Surrogate-model predictions

Crystal & Functional & Remark & Result \\
\hline
orthorhombic CuTe (001)/rhombohedral Al$_{2}$O$_{3}$ (0001) interface & estimated r²SCAN+rVV10 & this method failed a lab check: work of separation & interface separation energy 0.4 J/m² \\
4H SiC(0001)A on Fm-3m Rb2O(111) & estimated r²SCAN+rVV10 & - & interface separation energy 0.6 J/m² \\
cubic YPt$_{3}$ (100)/B2 HoRh (110) interface & estimated r²SCAN+rVV10 & - & interface separation energy 3.8 J/m² \\
P-6m2 TaN(10-11) on Fm-3m ThN(110) & estimated r²SCAN+rVV10 & - & interface separation energy 2.6 J/m² \\
TiSi$_{2}$ (111) (Fddd)/orthorhombic InBr (010) interface & estimated r²SCAN+rVV10 & this method failed a lab check: work of separation & interface separation energy 0.5 J/m² \\
tetragonal NbP (101)/orthorhombic Pt$_{2}$Ge$_{3}$ (100) interface & estimated r²SCAN+rVV10 & - & interface separation energy 3.3 J/m² \\
Im-3m Cs(110) on Pm-3n Nb3Ge(110) & estimated r²SCAN+rVV10 & - & interface separation energy 1 J/m² \\
cubic RbI (110)/monoclinic Al$_{2}$O$_{3}$ (100) interface & estimated r²SCAN+rVV10 & - & interface separation energy 0.3 J/m² \\
B2 ErMg (111)/cubic BaS (100) interface & estimated r²SCAN+rVV10 & this method failed a lab check: work of separation & interface separation energy 1 J/m² \\
hexagonal Sr (10$\bar{1}$1)/tetragonal ZnCN$_{2}$ (110) interface & estimated r²SCAN+rVV10 & this method failed a lab check: work of separation & interface separation energy 1.1 J/m² \\
tetragonal Sn (110)/rhombohedral Y$_{6}$WO$_{12}$ (10$\bar{1}$1) interface & estimated r²SCAN+rVV10 & this method failed a lab check: work of separation & interface separation energy 1.1 J/m² \\
I4/mcm Ta2Ni(211) on R-3m B6As(10-11) & estimated r²SCAN+rVV10 & this method failed a lab check: work of separation & interface separation energy 4.2 J/m² \\
orthorhombic Y$_{4}$C$_{5}$ (010)/cubic BN (110) interface & estimated r²SCAN+rVV10 & this method failed a lab check: work of separation & interface separation energy 2.1 J/m² \\
Fm-3m Th(111) on Pm-3m TiTc(110) & estimated r²SCAN+rVV10 & - & interface separation energy 3.5 J/m² \\
tetragonal Sn (110)/NaCl-type ErAs (100) interface & estimated r²SCAN+rVV10 & - & interface separation energy 0.9 J/m² \\
Re (0001) in contact with C49-structured TiSi$_{2}$ (010) & estimated r²SCAN+rVV10 & this method has passed no lab check, and failed one on pairs that react & work of interfacial separation per unit area 5 J/m² \\
Pb (001) in contact with ZrC (110) & estimated r²SCAN+rVV10 & this method has passed no lab check, and failed one on pairs that react & work of interfacial separation per unit area 2.1 J/m² \\
antifluorite Rh$_{2}$P (110)/cubic La (100) interface & estimated r²SCAN+rVV10 & - & interface separation energy 3.3 J/m² \\
tetragonal YSi$_{2}$ (001)/cubic Laves phase ZrW$_{2}$ (111) interface & estimated r²SCAN+rVV10 & - & interface separation energy 4.4 J/m² \\
hexagonal Co (10$\bar{1}$0)/fluorite-type NiSi$_{2}$ (110) interface & estimated r²SCAN+rVV10 & - & interface separation energy 3.6 J/m² \\
hexagonal Ta$_{2}$GaC (0001)/cubic Li$_{2}$S (110) interface & estimated r²SCAN+rVV10 & this method failed a lab check: work of separation & interface separation energy 1.5 J/m² \\
chalcopyrite CaGeN$_{2}$ (001)/orthorhombic SiS$_{2}$ (110) interface & estimated r²SCAN+rVV10 & - & interface separation energy 0.4 J/m² \\
R-3m NaInS2(10-11) on P-3m1 CaCd2As2(0001) & estimated r²SCAN+rVV10 & - & interface separation energy 0.5 J/m² \\
Pm-3m YMg(110) on Pm-3m ZrIr3(100) & estimated r²SCAN+rVV10 & - & interface separation energy 4.5 J/m² \\
WC-type ZrTe (10$\bar{1}$0)/B2 TbMg (100) interface & estimated r²SCAN+rVV10 & - & interface separation energy 2.1 J/m² \\
tetragonal TaTe$_{4}$ (100)/tetragonal LaOF (101) interface & estimated r²SCAN+rVV10 & this method failed a lab check: work of separation & interface separation energy 0.4 J/m² \\
tetragonal MoSi$_{2}$ (001)/tetragonal MoO$_{2}$ (100) interface & estimated r²SCAN+rVV10 & - & interface separation energy 1.8 J/m² \\
K(110) on YOF(0001) (rhombohedral oxyfluoride structure) & estimated r²SCAN+rVV10 & this method failed a lab check: a work of adhesion's change between two substrates & work of interfacial separation per unit area 0.4 J/m² \\
hexagonal Zr$_{5}$Al$_{3}$C (0001)/hexagonal WS$_{2}$ (0001) interface & estimated r²SCAN+rVV10 & this method failed a lab check: work of separation & interface separation energy 1.2 J/m² \\
R-3m KLaS2(10-14) on F-43m TiCoSb(110) & estimated r²SCAN+rVV10 & - & interface separation energy 0.9 J/m² \\
P6/mmm MgB2(10-10) on P3221 SiO2(10-11) & estimated r²SCAN+rVV10 & this method failed a lab check: work of separation & interface separation energy 2.5 J/m² \\
hexagonal Hf$_{5}$Si$_{3}$ (0001)/hexagonal Nd$_{2}$O$_{3}$ (01$\bar{1}$1) interface & estimated r²SCAN+rVV10 & this method failed a lab check: work of separation & interface separation energy 2 J/m² \\